Estimates for ideal, clean interfaces

[surrogate r2SCAN+rVV10] cubic LaRu2(100)/fcc Pb(100) interface: work of separation = 1.95 J/m²
[surrogate r2SCAN+rVV10] rock-salt LaBi(100)/tetragonal AcOBr(001) interface (remark: this method failed a lab check: work of separation): work of separation = 0.2 J/m²
[surrogate r2SCAN+rVV10] hexagonal YB2(11-20)/tetragonal MnAl(201) interface: work of separation = 2.99 J/m²
[surrogate r2SCAN+rVV10] pyrite-type PdAs2(111)/rhombohedral SrSn2As2(0001) interface: work of separation = 1.12 J/m²
[surrogate r2SCAN+rVV10] tetragonal Cr5B3(001)/hexagonal Nb5N6(10-10) interface: work of separation = 5.04 J/m²
[surrogate r2SCAN+rVV10] P6/mmm LaZn5(0001) on P4/nmm TmOI(001) (remark: this method failed a lab check: work of separation): work of separation = 0.58 J/m²
[surrogate r2SCAN+rVV10] P63/mmc V2GaC(10-10) on Pm-3n Nb3Pt(110): work of separation = 3.16 J/m²
[surrogate r2SCAN+rVV10] cubic Pd3Sn(111)/rhombohedral MgPSe3(0001) interface (remark: this method failed a lab check: work of separation): work of separation = 0.63 J/m²